Estimates for ideal, clean interfaces

| Crystal | Method | Remark | Work of separation [J/m²] |
|---|---|---|---|
| Hf2Te(100) [C2/m] on a BiF3(010) [Pnma] substrate | ML-estimated r2SCAN+rVV10 | this method failed a lab check: work of separation | 1.3 |
| KZnF3(100) [Pm-3m] on a MgTe2(110) [Pa-3] substrate | ML-estimated r2SCAN+rVV10 | - | 0.6 |
| Ni2Si(100) [Pnma] on a SnSe(100) [Pnma] substrate | ML-estimated r2SCAN+rVV10 | this method failed a lab check: work of separation | 1.5 |
| P-6m2 ZrTe(10-10) on P63/mmc Mg(0001) | ML-estimated r2SCAN+rVV10 | - | 0.6 |